Q: What does ML-r2SCAN give for ZrSc₂TiNi₁₀Pt₃ (#123)?
A: The mean interband ε2 from 800 to 2500 nm is 34.0.

Q: What does ML-r2SCAN give for Sn₃Ga₁₂Al (#123)?
A: The mean interband ε2 from 800 to 2500 nm is 93.9.

Q: What does ML-r2SCAN give for ScZr₂TiMg₂ (#99)?
A: The mean interband ε2 from 800 to 2500 nm is 46.2.

Task: estimate the ML-r2SCAN result for ScAsS (#129).
Answer: mean interband ε2 from 800 to 2500 nm 7.1

Q: What does ML-r2SCAN give for AcV₄B₂ (#65)?
A: The mean interband ε2 from 800 to 2500 nm is 36.7.

Task: estimate the ML-r2SCAN result for V₃Rh₃Pd₂ (#1).
Answer: mean interband ε2 from 800 to 2500 nm 67.8

Task: estimate the ML-r2SCAN result for FeTi₆Re₂ (#12).
Answer: mean interband ε2 from 800 to 2500 nm 38.6

Task: estimate the ML-r2SCAN result for Nb₃CrGaPd₃ (#123).
Answer: mean interband ε2 from 800 to 2500 nm 47.7

Q: What does ML-r2SCAN give for Mg3Mn6Zn2 (P-62c)?
A: The mean interband ε2 from 800 to 2500 nm is 44.8.

Q: What does ML-r2SCAN+rVV10 give for Y2CuTe2Pb4 (P-62m)?
A: The mean interband ε2 from 800 to 2500 nm is 27.0.

Task: estimate the ML-r2SCAN result for LaZr2TiN4 (R-3m).
Answer: mean interband ε2 from 800 to 2500 nm 23.7

Q: What does ML-r2SCAN give for ScMg₂Pt (#63)?
A: The mean interband ε2 from 800 to 2500 nm is 37.7.

Task: estimate the ML-r2SCAN result for Sr₂Cu₃ZnHf₄ (#115).
Answer: mean interband ε2 from 800 to 2500 nm 33.6

Q: What does ML-r2SCAN+rVV10 give for Sc₆CrBi₂ (#189)?
A: The mean interband ε2 from 800 to 2500 nm is 26.1.

Task: estimate the ML-r2SCAN result for Hf₃ZrAu₁₂ (#123).
Answer: mean interband ε2 from 800 to 2500 nm 32.3

Q: What does ML-r2SCAN give for Ba3InGaSn2 (Imm2)?
A: The mean interband ε2 from 800 to 2500 nm is 10.5.

Task: estimate the ML-r2SCAN result for SrPtGaAl₂ (#107).
Answer: mean interband ε2 from 800 to 2500 nm 27.1

Q: What does ML-r2SCAN give for BaO₄V₂ (#115)?
A: The mean interband ε2 from 800 to 2500 nm is 2.5.

Q: What does ML-r2SCAN give for AlTa6C3O6 (C2/m)?
A: The mean interband ε2 from 800 to 2500 nm is 12.9.

Task: estimate the ML-r2SCAN result for La₂Pt₃Ag₃ (#71).
Answer: mean interband ε2 from 800 to 2500 nm 30.7

Task: estimate the ML-r2SCAN result for Sr3Ti4Al5Zn3Au9 (P4mm).
Answer: mean interband ε2 from 800 to 2500 nm 38.1

Task: estimate the ML-r2SCAN result for Mg₃Zn₂Ge₄ (#12).
Answer: mean interband ε2 from 800 to 2500 nm 20.9

Q: What does ML-r2SCAN give for Zr₂Nb₃Zn₄Ga₅Co₄ (#193)?
A: The mean interband ε2 from 800 to 2500 nm is 38.3.

Task: estimate the ML-r2SCAN result for Ir₆In₃Sn₂B₂ (#189).
Answer: mean interband ε2 from 800 to 2500 nm 33.5